Within ML-r²SCAN, orthorhombic Au2CuY2 [Immm] is found to have a bulk modulus B of 92 GPa. orthorhombic As3Pd3Sr2 [Cmcm] was studied in ML-r²SCAN, where its bulk modulus B equals 82 GPa. Within ML-r²SCAN, Li2La2Si5Ir2Pd3 [P4mm] is found to have a bulk modulus B of 117 GPa. tetragonal Au2GaTi3 [P4/mmm] was studied in ML-r²SCAN, where its bulk modulus B equals 140 GPa. orthorhombic Al2MnO8Te [Cmmm] was studied in ML-r2SCAN+U, where its bulk modulus B equals 221 GPa. triclinic As2BaCaNi2O10 [P-1] was studied in ML-r2SCAN+U, where its bulk modulus B equals 70 GPa. Within ML-r²SCAN, hexagonal IrNi8Pd3V3 [P-6m2] is found to have a bulk modulus B of 227 GPa. trigonal H4Rh17TeTh3 [P3m1] was studied in ML-r²SCAN, where its bulk modulus B equals 200 GPa. Within ML-r²SCAN, monoclinic CrO13P2Sr3Ti [C2/c] is found to have a bulk modulus B of 79 GPa. Within ML-r²SCAN, ScNb2Ru3 [P4/mmm] is found to have a bulk modulus B of 209 GPa. Within ML-r2SCAN+rVV10, Fr2KGdI6 [Fm-3m] is found to have a bulk modulus B of 14 GPa. Within ML-r²SCAN, orthorhombic Ga3PtZn2 [Cmmm] is found to have a bulk modulus B of 100 GPa. orthorhombic As4La3Y [Cmmm] was studied in ML-r2SCAN+rVV10, where its bulk modulus B equals 73 GPa. tetragonal Cu2GaMg [P4/mmm] was studied in ML-r²SCAN, where its bulk modulus B equals 95 GPa. Within ML-r²SCAN, SrPt2ZnSi [P4/nmm] is found to have a bulk modulus B of 117 GPa. tetragonal Ca4Sc3Y [P4/mmm] was studied in ML-r²SCAN, where its bulk modulus B equals 27 GPa.